Machine-learning estimates, not calculations

With ML-r2SCAN+rVV10, we obtain for Ta5Ge3(110) (I4/mcm) grown on Nb2C(100) (Pnma) a work of separation per unit area of 4.7 J m⁻².
Calculations on Fm-3m DyH2(111) on I-42m Cu2CdGeTe4(001) with ML-r2SCAN+rVV10 (remark: this method failed a lab check: work of separation) yield a work of separation per unit area of 1.2 J m⁻².